* InSb/MgSe₀.₂₅Te₀.₇₅, (110) orientation, at the in-plane lattice constant of InSb: ML-HSE06 + spin-orbit coupling (remark: this method failed a lab check) CBM of MgSe₀.₂₅Te₀.₇₅ relative to InSb 0.96 eV
* In₀.₅₆₂₅Ga₀.₄₃₇₅As/In₀.₅Al₀.₅As₀.₅Sb₀.₅, (110) orientation, at the in-plane lattice constant of In₀.₆₈₇₅Ga₀.₃₁₂₅P: ML-HSE06 + spin-orbit coupling (remark: this method failed a lab check) CBM of In₀.₅Al₀.₅As₀.₅Sb₀.₅ relative to In₀.₅₆₂₅Ga₀.₄₃₇₅As 0.43 eV
* In₀.₂₅Ga₀.₇₅As/Cd₀.₆₈₇₅Mg₀.₃₁₂₅S, (001) orientation, at the in-plane lattice constant of Al₀.₁₈₇₅Ga₀.₈₁₂₅P: ML-HSE06 + spin-orbit coupling (remark: this method failed a lab check) CBM of Cd₀.₆₈₇₅Mg₀.₃₁₂₅S relative to In₀.₂₅Ga₀.₇₅As -0.20 eV
* GaAs₀.₅₆₂₅Sb₀.₄₃₇₅/In₀.₇₅Al₀.₂₅As, (001) orientation, at the in-plane lattice constant of GaAs: ML-HSE06 + spin-orbit coupling (remark: this method failed a lab check) CBM of In₀.₇₅Al₀.₂₅As relative to GaAs₀.₅₆₂₅Sb₀.₄₃₇₅ -0.38 eV
* ZnS₀.₄₃₇₅Se₀.₅₆₂₅/Si₀.₄₆₈₇₅Ge₀.₅₃₁₂₅, (001) orientation, at the in-plane lattice constant of InP: ML-HSE06 + spin-orbit coupling (remark: this method failed a lab check) CBM of Si₀.₄₆₈₇₅Ge₀.₅₃₁₂₅ relative to ZnS₀.₄₃₇₅Se₀.₅₆₂₅ -0.39 eV
* InAs₀.₄₃₇₅P₀.₅₆₂₅/In₀.₅Al₀.₅Sb, (001) orientation, at the in-plane lattice constant of In₀.₁₂₅Al₀.₈₇₅Sb: ML-HSE06 + spin-orbit coupling (remark: this method failed a lab check) CBM of In₀.₅Al₀.₅Sb relative to InAs₀.₄₃₇₅P₀.₅₆₂₅ 1.09 eV
* Si₀.₇₁₈₇₅Ge₀.₂₈₁₂₅/Si₀.₄₆₈₇₅Ge₀.₅₃₁₂₅, (110) orientation, at the in-plane lattice constant of InP: ML-HSE06 + spin-orbit coupling (remark: this method failed a lab check) CBM of Si₀.₄₆₈₇₅Ge₀.₅₃₁₂₅ relative to Si₀.₇₁₈₇₅Ge₀.₂₈₁₂₅ 0.10 eV
* In₀.₇₅Ga₀.₂₅As₀.₇₅Sb₀.₂₅/In₀.₀₆₂₅Ga₀.₉₃₇₅Sb, (001) orientation, at the in-plane lattice constant of Al₀.₃₁₂₅Ga₀.₆₈₇₅Sb: ML-HSE06 + spin-orbit coupling (remark: this method failed a lab check) CBM of In₀.₀₆₂₅Ga₀.₉₃₇₅Sb relative to In₀.₇₅Ga₀.₂₅As₀.₇₅Sb₀.₂₅ 0.73 eV